compound, space group, functional, result
orthorhombic Ag2Fe2Si, Immm, ML-r2SCAN, interband ε2 (1 eV) 29
"Si0.6875Ge0.25Sn0.0625/In0.3125Al0.6875As0.25P0.75 interface, pseudomorphic on GaAs(110)", -, ML-HSE06 + spin-orbit coupling, estimated second layer's gap 2.0 eV
tetragonal YZn4Ca2Ge3, P-4m2, ML-r2SCAN, interband ε2 (0.75 eV) 17
orthorhombic Ga3LaO6, Cmmm, ML-r2SCAN, net moment 0.00 μB per atom
monoclinic AuRuAg3Hf10, C2/c, ML-r2SCAN, sunlight absorbed by an opaque piece 43 %
monoclinic Cu4LaCa, C2/m, ML-r2SCAN, states at the Fermi level 0.60 per eV per atom
orthorhombic CuCoMn2Ge2, Ibam, ML-r2SCAN, rms Fermi velocity 3.7 ×10⁵ m/s
NaAgThBr6, P-31c, ML-r2SCAN+rVV10 shifted to the HSE06 gap, refractive index at 589 nm (across c) 1.9
monoclinic Bi2Zn3Zr3Hf, C2/m, ML-r2SCAN, bulk over shear modulus 1.9
hexagonal Zr2B3AsS3O6, P-6m2, ML-r2SCAN, zero point energy 87 meV/atom
PrMg(100)/NbB2(10-11) interface, -, ML-r2SCAN+rVV10, contact potential -1.9 eV
triclinic Be6Al2Si3HgTe4S12, P-1, ML-r2SCAN+rVV10, hole density of states mass 2.1 m_e